# Neural-network predictions for materials that may not exist (not calculations)

Task: estimate the ML-r²SCAN+rVV10 result for melt-quenched amorphous Y₂O₃-Al₂O₃-Ta₂O₅ (molar ratio 55:29:16) (remark: a learned potential made the glass).
Answer: volumetric mass density 5.40 g/cm3

Q: What does ML-r²SCAN+rVV10 give for melt-quenched amorphous P₇₂Te₁₅S₁₃ (remark: a learned potential made the glass)?
A: The volumetric mass density is 3.31 g/cm3.

Q: What does ML-r2SCAN give for a-Ni₆₈Ta₂₀W₁₂ (remark: a learned potential made the glass)?
A: The volumetric mass density is 12.97 g/cm3.

Q: What does ML-r²SCAN+rVV10 give for melt-quenched amorphous HfO₂-SiO₂-Lu₂O₃ (molar ratio 80.9:12.8:6.4) (remark: a learned potential made the glass)?
A: The volumetric mass density is 8.61 g/cm3.

Q: What does ML-r²SCAN+rVV10 give for melt-quenched amorphous Zr₅₀S₂₇Al₁₇Se₆ (remark: a learned potential made the glass)?
A: The volumetric mass density is 5.34 g/cm3.

Q: What does ML-r²SCAN+rVV10 give for amorphous W73Ge19Se8 oxide (remark: a learned potential made the glass)?
A: The volumetric mass density is 5.08 g/cm3.

Task: estimate the ML-r²SCAN+rVV10 result for melt-quenched amorphous SiO₂-MgO-Al₂O₃ (molar ratio 60.2:32.3:7.5) (remark: a learned potential made the glass).
Answer: volumetric mass density 2.63 g/cm3

Q: What does ML-r²SCAN+rVV10 give for melt-quenched amorphous Ta₂O₅-Al₂O₃-TiO₂ (molar ratio 47.5:22:30.5) (remark: a learned potential made the glass)?
A: The volumetric mass density is 6.19 g/cm3.

Q: What does ML-r²SCAN+rVV10 give for amorphous Al49Cr40P11 oxide (remark: a learned potential made the glass)?
A: The volumetric mass density is 3.50 g/cm3.

Task: estimate the ML-r²SCAN+rVV10 result for melt-quenched amorphous ZnO-SiO₂-SnO₂ (molar ratio 71:23:6) (remark: a learned potential made the glass).
Answer: volumetric mass density 4.77 g/cm3

Q: What does ML-r²SCAN+rVV10 give for melt-quenched amorphous Ti₄₅Te₄₄Se₁₁ (remark: a learned potential made the glass)?
A: The volumetric mass density is 5.20 g/cm3.

Q: What does ML-r²SCAN+rVV10 give for melt-quenched amorphous Al₂O₃-SiO₂ (molar ratio 69.5:30.5) (remark: a learned potential made the glass)?
A: The volumetric mass density is 3.02 g/cm3.

Q: What does ML-r²SCAN+rVV10 give for melt-quenched amorphous Ge₄₂Te₄₂Ag₁₆ (remark: a learned potential made the glass)?
A: The volumetric mass density is 6.08 g/cm3.

Task: estimate the ML-r2SCAN result for a-Co₇₆Ta₂₄ (remark: a learned potential made the glass).
Answer: volumetric mass density 11.78 g/cm3

Q: What does ML-r²SCAN+rVV10 give for amorphous Te69Zn31 oxide (remark: a learned potential made the glass)?
A: The volumetric mass density is 5.51 g/cm3.

Task: estimate the ML-r²SCAN+rVV10 result for amorphous La84Al13Si3 oxynitride with 15% N (remark: a learned potential made the glass).
Answer: volumetric mass density 5.90 g/cm3

Task: estimate the ML-r²SCAN+rVV10 result for melt-quenched amorphous HfO₂-Y₂O₃-La₂O₃ (molar ratio 87:9:4) (remark: a learned potential made the glass).
Answer: volumetric mass density 8.59 g/cm3

Task: estimate the ML-r²SCAN+rVV10 result for melt-quenched amorphous Si₀.₆₉Al₀.₁₆Ba₀.₁₅O₀.₉₆N₀.₅₄ (remark: a learned potential made the glass).
Answer: volumetric mass density 3.27 g/cm3

Q: What does ML-r²SCAN+rVV10 give for melt-quenched amorphous Se₄₅Y₂₆In₂₂Ti₇ (remark: a learned potential made the glass)?
A: The volumetric mass density is 5.39 g/cm3.

Task: estimate the ML-r²SCAN+rVV10 result for melt-quenched amorphous Nb₂O₅-WO₃-BaO (molar ratio 38.9:47.2:13.9) (remark: a learned potential made the glass).
Answer: volumetric mass density 4.67 g/cm3

Task: estimate the ML-r2SCAN result for a-In₇₈Nb₂₂ (remark: a learned potential made the glass).
Answer: volumetric mass density 7.35 g/cm3

Q: What does ML-r²SCAN+rVV10 give for amorphous Se60Ge17Sn14Al9 oxide (remark: a learned potential made the glass)?
A: The volumetric mass density is 4.28 g/cm3.

Task: estimate the ML-r²SCAN+rVV10 result for melt-quenched amorphous Hf₀.₇₄Ba₀.₁₆Al₀.₁O₁.₅₁N₀.₁₉ (remark: a learned potential made the glass).
Answer: volumetric mass density 8.17 g/cm3

Q: What does ML-r²SCAN+rVV10 give for melt-quenched amorphous S₅₉Se₁₇As₁₆Sb₈ (remark: a learned potential made the glass)?
A: The volumetric mass density is 3.26 g/cm3.

Task: estimate the ML-r²SCAN+rVV10 result for melt-quenched amorphous Te₅₉Ag₁₆Ge₁₃S₁₂ (remark: a learned potential made the glass).
Answer: volumetric mass density 5.85 g/cm3

Task: estimate the ML-r²SCAN+rVV10 result for melt-quenched amorphous Y₂O₃-HfO₂-P₂O₅ (molar ratio 30.2:56.1:13.7) (remark: a learned potential made the glass).
Answer: volumetric mass density 6.32 g/cm3

Task: estimate the ML-r²SCAN+rVV10 result for melt-quenched amorphous Si₀.₇₁Y₀.₁₈Al₀.₁₁O₀.₉₅N₀.₆₁ (remark: a learned potential made the glass).
Answer: volumetric mass density 3.29 g/cm3

Q: What does ML-r²SCAN+rVV10 give for amorphous W65Si35 oxynitride with 16% N (remark: a learned potential made the glass)?
A: The volumetric mass density is 5.34 g/cm3.

Task: estimate the ML-r²SCAN+rVV10 result for amorphous Si28Ga19Te53 (remark: a learned potential made the glass).
Answer: volumetric mass density 4.58 g/cm3

Task: estimate the ML-r²SCAN+rVV10 result for amorphous Al39Hf31Nb23Au7 oxide (remark: a learned potential made the glass).
Answer: volumetric mass density 6.14 g/cm3

Q: What does ML-r²SCAN+rVV10 give for melt-quenched amorphous Y₀.₉₃Al₀.₀₇O₀.₇N₀.₅₃ (remark: a learned potential made the glass)?
A: The volumetric mass density is 4.94 g/cm3.

Q: What does ML-r²SCAN+rVV10 give for melt-quenched amorphous Ge₈₆Sb₁₄ (remark: a learned potential made the glass)?
A: The volumetric mass density is 5.50 g/cm3.